Rough figures, taken from calculations and perturbed at random.

For reference, the approximate r2SCAN+rVV10 with HSE06 band edges ΔEc (MoSe2 relative to BiClTe) for a bilayer with MoSe2 on top of BiClTe is about 0.5 eV.
Modelling boron sitting on aluminum or gallium sites where the Al0.5Ga0.5As layer meets the underlying GaAs(001) (1.56×10¹⁴ per cm²) with approximate r2SCAN, one finds that the energy with respect to the main interfacial site when replacing gallium in the first atomic layer of Al0.5Ga0.5As is 0.1 eV.
At the approximate r2SCAN with HSE06 band edges level, the hole injection barrier for the Ni3Si/BAs(001) contact (remark: this method failed its lab check) is about 0.5 eV.
For silicon contacted by amorphous Pt0.50Si0.50 (sample 2) with As in place of Si at site 4 of plane 2 (4 neighboring Si atoms), the n-SBH change expected from approximate r2SCAN (Ansatz, on VASP's structure) is about -0.5 eV.
The approximate r2SCAN barrier to long-range migration in three dimensions for interstitial Br (Br(i)) diffusion in zinc blende boron monoarsenide (F-43m, -1 charge state) is 1.18 eV.
